Estimates, from a fitted model

Columns: ML-estimated thermal conductivity [W/(m K)]; ML-estimated Debye temperature [kelvin]; ML-estimated volume per atom [Å³ per atom]; ML-estimated formation enthalpy [eV/atom]
Ba0.61Sr0.39F2 | 3.32 310 18.32 -4.20
Bi2O1.9Te1.1 | 1.51 210 21.0 -0.92
Eu0.69La0.31FeAs2 | 2.00 270 20.7 -0.86
Zn0.2Cs0.8F | 0.60 180 23.8 -2.74
Te1.3PSe0.7 | 1.68 140 29.3 -0.03
SrBe2P2 | 7.9 500 17.25 -0.85
Cu3SiP7 | 3.88 430 16.96 -0.22
TeRu4As12 | 4.92 370 18.27 -0.36
Ge0.85Sn0.15 | 5.2 320 24.1 0.02
Hg2SO5 | 1.74 190 14.15 -1.08
PbI4 | 0.454 97 44.2 -0.32
SrPbS2 | 1.35 240 26.9 -1.46
IF | 1.21 140 25.2 -0.87
NiNbSn | 6.7 320 17.20 -0.29
AgSbP2 | 2.02 250 22.5 -0.01
Cu0.45Ag0.5Bi0.96Cd0.04Te2 | 0.51 150 29.1 -0.20
CoCuSn | 30.9 330 14.43 -0.04
Tl2Na3InO4 | 1.41 240 17.10 -1.37
Rb5SiP3 | 0.84 170 32.6 -0.56
SrCo1.7Fe0.3Si2 | 18.9 380 16.88 -0.49
Cu3NbO3.22Te0.78 | 1.82 280 15.67 -1.32
Na5Co2O5 | 2.57 360 13.97 -1.52
PrSbO3 | 1.86 300 15.99 -2.68
CrSbTe3 | 1.07 180 28.1 -0.25
Cd0.67Sr0.33H2 | 1.93 280 12.57 -0.13
Sr2CdO3 (space group No. 62) | 2.63 390 15.59 -2.49
KSn2Cl5 | 0.63 170 28.4 -1.40
MnPS | 9.0 480 15.31 -0.65
HfZrCu2O6 | 2.88 410 11.76 -2.57
Ca1.008Zn0.0098Mg0.9742Bi0.005Mn0.003Si2O6 | 5.9 660 10.98 -3.32
RbAg2I3 | 0.164 95 37.7 -0.78
ZnSnSbP | 2.96 280 26.3 -0.20